TiSb6IrO12 [R-3, no. 148] | ML-HSE06 | electronic permittivity: 5.3
YGeHBrF3 [P2/m, no. 10] | ML-r2SCAN | electronic permittivity by r2SCAN: 3.2
NpGdAc2P2N8 [P3, no. 143] | ML-r2SCAN | electronic permittivity: 7.3
CdZn11Ti24O60 [Imm2] | ML-r2SCAN | electronic permittivity by r2SCAN: 5.2
K5AgI4 [I4/m] | ML-r2SCAN | electronic permittivity by r2SCAN: 3.1
Tl2Cr2Bi6Te5O27 [Aem2] | ML-HSE06 | electronic permittivity: 4.8
B2SO6 [P-31m, no. 162] | ML-r2SCAN | electronic permittivity: 3.0
CsLu4Sc3O11 [P212121] | ML-r2SCAN | electronic permittivity by r2SCAN: 3.9